Estimates for ideal, clean interfaces

{"formula": "film of sodium iodide (100) on ferroelectric orthorhombic hafnium oxide (100)", "xc": "ML-predicted r2SCAN+rVV10", "W_sep [J/m2]": 0.39}